glassy Se-Ga-Si (9 at.% Ga and 8 at.% Si, balance Se) | an ML model of a learned potential | density: 3.98 g/cm3
Ba6Sb2AsTe (space group P21/c, No. 14), migration of the Te interstitial, path: the easiest | ML-r2SCAN+rVV10 on a learned potential's paths | barrier height for migration: 0.71 eV
Cu3(SeO3)2F2 (space group C2/m, No. 12) | ML-r2SCAN+rVV10 | effective mass of holes: 5.5 mₑ
NaSr2BiTi4O12 (space group Pm, No. 6) | ML-r2SCANh | static dielectric constant ε0: 68